Surrogate-model predictions

We ran surrogate HSE06 on Hf replacing an In atom paired with a Li_i interstitial in zinc-blende InP and found that its binding energy (positive if they attract) (Hf_In(+1) + Li_i(+1) → Hf_In–Li_i(+2)) is -0.35 eV.

When Pd on the Ge sublattice with Zn occupying one Ge site as its nearest neighbour in germanium is calculated with ML-predicted HSE06, the Fermi-level-dependent binding energy at the conduction band's bottom is -0.05 eV.

When Ta in place of one Mo atom paired with a Mn interstitial in 2H-MoS2 (P63/mmc) is calculated with ML-HSE06, the binding energy (positive if they attract) (Fermi level at the valence band's top) is 1.02 eV.

We ran estimated HSE06 on an interstitial Cr atom and As at a site normally held by O on neighbouring sites in α-Al2O3 and found that its binding energy of the +6 complex is -1.75 eV.

We ran ML-HSE06 on Na on Ga's site next to Zn on Ga's site in β-Ga2O3 and found that its binding energy (positive if they attract) (Na_Ga(-2) + Zn_Ga(-1) → Na_Ga–Zn_Ga(-3)) is -0.81 eV.

We ran ML-HSE06 on a P atom occupying a Ge site paired with a Cr atom at an interstitial site in SiGe, ordered as zinc blende (the real alloy is random) and found that its defect-pair binding energy for P_Ge(+1) + Cr_i(+1) → P_Ge–Cr_i(+2) is -0.24 eV.

We ran surrogate HSE06 on Na on Ti's site next to Zn on Ti's site in anatase TiO2 (I41/amd) and found that its binding energy of the complex formed via Na_Ti(0) + Zn_Ti(0) → Na_Ti–Zn_Ti(0) is 0.94 eV.

We ran ML-predicted HSE06 on a Se atom occupying a N site paired with the N vacancy in wurtzite GaN and found that its charge-neutral pair binding energy is 1.23 eV.

We ran estimated HSE06 on the first-neighbour pair formed by substitutional C on the S site and the C_S substitutional defect in 2H-WS2 and found that its fixed-charge binding energy (q = -1) is 0.92 eV.

When the P_C-Fe_i pair in C (Fd-3m) is calculated with ML-predicted HSE06, the binding energy (positive if they attract) (between neutral defects) is 1.75 eV.

When a complex of Mn replacing a Hf atom and an O interstitial in zircon-type HfSiO4 is calculated with ML-estimated HSE06, the binding energy (positive if they attract) (Mn_Hf(+1) + O_i(0) → Mn_Hf–O_i(+1)) is 0.66 eV.

When the nearest-neighbour configuration of a single N interstitial and substitutional In on the Zr site in monoclinic ZrO2 (P21/c) is calculated with ML-HSE06, the binding energy when E_F lies at the conduction band's bottom is -0.27 eV.

We ran estimated HSE06 on As on Si's site next to Sb on Si's site in low quartz (SiO2) and found that its binding energy of the complex formed via As_Si(-1) + Sb_Si(+1) → As_Si–Sb_Si(0) is 2.02 eV.

When phosphorus incorporated on the hafnium sublattice paired with vanadium at an interstitial site in hafnia (HfO₂) (Pca2₁) is calculated with ML-predicted hybrid DFT (HSE06), the binding energy of the complex for (P_Hf-vanadiumᵢ)²⁻ formed from P_Hf⁻ + vanadiumᵢ⁻ (positive means attraction) is 1.95 eV.

We ran ML-predicted HSE06 on the first-neighbour pair formed by one Ni atom in place of a host Si atom and a single Ge atom replacing Si in 4H-SiC and found that its binding energy (positive if they attract) (Fermi level at mid-gap) is -0.07 eV.

We ran ML-HSE06 on a nearest-neighbor pair of an extra, interstitial Na atom and substitutional Sb on the Si sublattice in diamond cubic Si (Fd-3m) and found that its complex binding energy, Sb_Si(+1) + Na_i(+1) + 2 e⁻ → Sb_Si–Na_i(0) is -0.05 eV.